Properties predicted by machine learning for materials that may not exist:

We ran ML-r2SCAN+rVV10 on Mo-terminated MoB2 (0001) with an Al (001) overlayer (remark: this method failed a lab check) and found that its adhesion work (no more than twice the surface energy of the metal) is 2.37 J/m^2.
We ran ML-r2SCAN+rVV10 on Pt(001) on Ti-ended TiB2(0001) (aluminium diboride structure) (remark: this method failed a lab check) and found that its adhesion work (no more than twice the surface energy of the metal) is 4.87 J/m^2.
We ran ML-r2SCAN+rVV10 on CdF2 (111) with a V (110) overlayer (remark: this method failed a lab check) and found that its adhesion work (no more than twice the surface energy of the metal) is 1.96 J/m^2.
When MgO (001) with a Cr (110) overlayer is calculated with ML-r2SCAN+rVV10 (remark: this method failed a lab check), the adhesion work (no more than twice the surface energy of the metal) is 0.88 J/m^2.
When ZrSiO4 (101) with a Nb (110) overlayer is calculated with ML-r2SCAN+rVV10 (remark: this method failed a lab check), the adhesion work (no more than twice the surface energy of the metal) is 1.78 J/m^2.
When MoB2 (01−12) with a Pt (001) overlayer is calculated with ML-r2SCAN+rVV10 (remark: this method failed a lab check), the adhesion work (no more than twice the surface energy of the metal) is 4.73 J/m^2.
When MoB (110) with a W (110) overlayer is calculated with ML-r2SCAN+rVV10 (remark: this method failed a lab check), the adhesion work (no more than twice the surface energy of the metal) is 4.92 J/m^2.
We ran ML-r2SCAN+rVV10 on ZrN (001) with a CoAl (110) overlayer (remark: this method failed a lab check) and found that its adhesion work (no more than twice the surface energy of the metal) is 2.65 J/m^2.
We ran ML-r2SCAN+rVV10 on CeO2 (110) with a NiAl (110) overlayer (remark: this method failed a lab check) and found that its adhesion work (no more than twice the surface energy of the metal) is 1.67 J/m^2.
When NiGe (210) with a Tl (0001) overlayer is calculated with ML-r2SCAN+rVV10 (remark: this method failed a lab check), the adhesion work (no more than twice the surface energy of the metal) is 0.94 J/m^2.
When LaAlO3 (10−10) with a Pb (111) overlayer is calculated with ML-r2SCAN+rVV10 (remark: this method failed a lab check), the adhesion work (no more than twice the surface energy of the metal) is 0.461 J/m^2.
When CuAlO2 (01−12) with a Na (110) overlayer is calculated with ML-r2SCAN+rVV10 (remark: this method failed a lab check), the adhesion work (no more than twice the surface energy of the metal) is 0.54 J/m^2.
We ran ML-r2SCAN+rVV10 on O-terminated PdCoO2 (0001) with a TiN (001) overlayer (remark: this method failed a lab check) and found that its adhesion work (no more than twice the surface energy of the metal) is 2.82 J/m^2.
We ran ML-r2SCAN+rVV10 on CaZrO3 (001) with a W (110) overlayer (remark: this method failed a lab check) and found that its adhesion work (no more than twice the surface energy of the metal) is 2.08 J/m^2.
We ran ML-r2SCAN+rVV10 on NbO (110) with an Ir (001) overlayer (remark: this method failed a lab check) and found that its adhesion work (no more than twice the surface energy of the metal) is 4.41 J/m^2.
When Au(001) on WSi2(101) (molybdenum disilicide structure) is calculated with ML-r2SCAN+rVV10 (remark: this method failed a lab check), the adhesion work (no more than twice the surface energy of the metal) is 2.83 J/m^2.